Predictions of a model fitted to DFT for materials that may not exist:

Ba2CuO4 [Pnma] by ML-r2SCAN+U (remark: without LO-TO splitting) => highest phonon wavenumber at q = 0 (without LO–TO splitting) 706 1/cm
MgCr2IrO6 [No. 146] by ML-r2SCAN+U (remark: without LO-TO splitting) => highest phonon wavenumber at q = 0 (without LO–TO splitting) 671 1/cm